However they are worded, all statements below give machine-learned estimates of the named method's results, not calculations or measurements. Some random noise has been added.

Checked the ML-predicted r2SCAN interface segregation energy for P substituting for Ge located at the Ge(111)/WGe2 boundary (remark: an idealized interface) and got -1.4 eV.
At the ML-predicted HSE06 level, the neutral-pair binding energy (positive when the pair is more stable than its separate neutral parts) for one Cr atom in an interstitial position with an interstitial Ti atom as its nearest neighbour in Hf0.5Zr0.5O2 in hafnia's polar orthorhombic form, with Hf and Zr in alternate (001) planes is 1.4 eV.
The segregation energy (negative when the best interface site is more stable than a site inside the semiconductor) for an extra Cl atom between lattice sites at an interface site in the W/Si(111) stack (remark: an idealized interface), according to ML-predicted r2SCAN, is -2.1 eV.
If you need the binding energy for a vacancy left by a missing W atom immediately neighbouring the Hf adatom in monolayer WS2 (remark: all defects neutral), ML-predicted HSE06 gives 7.1 eV.
For reference, the ML-predicted r2SCAN+rVV10 relaxed separation energy per unit area for RuO2(101) (rutile structure) coated with Pd(001), with 7.5e14 C atoms per square centimetre at the boundary (remark: this method has passed no lab check, and failed one on pairs that react) is 1.8 J/m2.
Modelling the dopant-decorated vacancy Se2V in germanium with one Nb atom in an interstitial position attached (remark: all defects neutral) with ML-predicted HSE06, one finds that the interstitial trapping energy is 2.4 eV.
The table lists the ML-predicted HSE06 trapping energy (energy released when the neutral cluster binds one more neutral interstitial) for the defect in germanium made by adding an extra Cu atom between lattice sites to a vacancy decorated with one Se on adjacent substitutional sites as 2.88 eV.
